ML estimates for real and hypothetical materials (not first-principles results)

Q: What does ML-r²SCAN with spin–orbit coupling give for titanium tin selenide (TiSnSe6) [C2/m]?
A: The r²SCAN bandgap including SOC is 0.3 eV.

Task: estimate the ML-r²SCAN+rVV10 shifted to the HSE06 gap result for Ca2SnO8H8 [P21/c].
Answer: direct optical absorption onset E_onset at 10 μm⁻¹ 6.8 eV

Task: estimate the ML-r²SCAN+rVV10 result for a Ga(010) coating on α-silicon nitride-type Si3N4(0001).
Answer: equilibrium interfacial distance d_0 1.6 Å

Task: estimate the ML-r²SCAN result for barium rhodium arsenide (BaRh4As2) [P42/mnm].
Answer: absorptance averaged over the solar spectrum in the opaque limit 39 %

Q: What does ML-r²SCAN give for intermetallic Sc2Ag8Au [C2/m]?
A: The resistivity–mean free path product along the worst axis is 21 ×10⁻¹⁶ Ω m².

Q: What does ML-r²SCAN shifted to the HSE06 gap give for scandium hafnium sulfide (Sc2HfS5) [Pnma]?
A: The birefringence in the long-wavelength limit is 0.08.

Q: What does ML-r²SCAN give for sodium lead oxide (Na4Pb3O8) [R-3m]?
A: The basal-plane hole effective mass is 4 m_e.

Task: estimate the ML-r²SCAN shifted to the HSE06 gap result for lithium yttrium palladium silicide (LiYPdSi) [F-43m].
Answer: η_max of an ideal 0.5 μm thick solar cell (direct transitions only) 13 %

Q: What does ML-r²SCAN give for intermetallic Pd2TaGa [P4mm]?
A: The Θ_D is 301 K.

Q: What does ML-r²SCAN+rVV10 shifted to the HSE06 gap give for KMgBe3Sb3 [Pmm2]?
A: The η_max of an ideal 0.5 μm thick solar cell (direct transitions only) is 17 %.

Q: What does ML-r²SCAN give for intermetallic La2Ru2Sn [P4/mbm]?
A: The ratio of absorption cross-section to particle volume for a small sphere suspended in water at wavelengths of 700 to 1350 nm is 3.7 μm²/μm³.

Task: estimate the ML-r²SCAN result for manganese indium aluminum carbide (Mn4InAlC2) [P-6m2].
Answer: Poisson coefficient 0.23

Task: estimate the ML-r²SCAN result for intermetallic Ta5CrMn4 [P4/mmm].
Answer: E_coh 5.7 eV/atom

Q: What does ML-HSE give for zirconium aluminum iridium oxide (Zr7Al6IrO26) [P63/mmc]?
A: The predicted E_g^dir is 2.0 eV.

Q: What does ML-DD-RSH-CAM give for a sulfur-for-oxygen substitution in Ti3Bi6TeO18 [P1] (remark: further charges may be stable)?
A: The (0/1−) acceptor level below the conduction band is 1.3 eV.

Task: estimate the ML-r²SCAN result for beryllium zinc mercury oxide (BeZn8HgO10) [P21].
Answer: maximum effective transverse piezoelectric stress constant of a clamped thin film 1.2 C m⁻²

Q: What does ML-r²SCAN with HSE06 band edges give for an aluminum-for-beryllium substitution in Sn2Be2As3P [C2] (remark: further charges may be stable)?
A: The donor ionization energy (1+/0) is 0.0 eV.

Task: estimate the ML-r²SCAN result for BiPO4 [C2/c].
Answer: optical reflectivity at photon energies below E_g 0.11

Q: What does ML-r²SCAN+rVV10 shifted to the HSE06 gap give for K2MoSe4 [Pnma]?
A: The optical constant n at 589 nm is 3.4.

Task: estimate the ML-r²SCAN result for manganese aluminum gallium carbide (Mn4AlGaC2) [P-6m2].
Answer: E_coh 4.5 eV/atom

Task: estimate the ML-r²SCAN+rVV10 result for the AlAs(110)/Na2Se(111) interface.
Answer: shortest film–substrate distance 2.7 Å

Task: estimate the ML-r²SCAN result for AuReMn2Zr10N15 [P4/mmm].
Answer: total magnetic moment per atom 0.00 μB/atom

Task: estimate the ML-r²SCAN+rVV10 and r²SCAN result for Hf2Se3S [Pmn21].
Answer: polaron binding energy E_pol (electron) 40 meV

Task: estimate the ML-r²SCAN result for Ti2Pd2InSb [I-42d].
Answer: basal-plane hole effective mass 1.5 m_e